Compound & Space group & Theory & Remark & Current spin polarization [%] \\
\hline
La$_4$Ni$_3$AlO$_{12}$ & P-1 & ML-r²SCAN+U & - & 100 \\
AgFe2Rh3 & P4/mmm & ML-DFT-r2SCAN & - & 61 \\
FeRh2SbB & P4/mmm & ML-DFT-r2SCAN & - & 17 \\
La$_8$NiAg$_2$Sn$_6$Rh$_2$ & R3m & ML-DFT-r2SCAN & - & 10 \\
BaGa$_4$Ni$_6$Rh$_2$ & P4/nmm & ML-DFT-r2SCAN & - & 31 \\
Y2NdFe9 intermetallic & R-3m & ML-DFT-r2SCAN & 4f moments left out & 46 \\
Tl3Fe3Cu7Po6 & C2/m & ML-DFT-r2SCAN & - & 32 \\
Ag2MnFe & Pmmm & ML-DFT-r2SCAN & - & 50 \\
BaOs$_3$Pb$_4$O$_{13}$ & Pnma & ML-DFT-r2SCAN & - & 7 \\
V$_9$Mo$_2$ & C2/m & ML-DFT-r2SCAN & - & 9 \\
La6FeCoTe5 & Fmmm & ML-r²SCAN+rVV10 & - & -12 \\
MnPd$_2$Ni$_5$ & P4/mmm & ML-DFT-r2SCAN & - & 60 \\
Ni$_3$VIn & Cmcm & ML-DFT-r2SCAN & - & 10 \\
Rh$_2$Ni$_3$Pt$_2$ & C2/m & ML-DFT-r2SCAN & - & 17 \\
LaHfMn$_2$Si$_2$C & Cm & ML-DFT-r2SCAN & - & 5 \\
Mg$_2$FeAl & Fm-3m & ML-DFT-r2SCAN & - & 52 \\
CaMn4F12 & Im-3m & ML-r²SCAN+U & - & 100 \\
Hf24Mn3Cr6Bi2Ru & P-4m2 & ML-DFT-r2SCAN & - & 1 \\
La2RhIr & Amm2 & ML-DFT-r2SCAN & - & 1 \\
GdV$_4$Te$_9$ & C2/m & ML-DFT-r2SCAN & - & -2 \\
Zr$_5$MnSb$_2$ & I4/mcm & ML-DFT-r2SCAN & - & 14 \\
SrLaY$_4$ScIr & Pnma & ML-DFT-r2SCAN & - & 0 \\
Ni$_3$Sb$_2$Te$_2$ & C2/m & ML-DFT-r2SCAN & - & 15 \\
Y6Co5Cu & Immm & ML-DFT-r2SCAN & - & 67 \\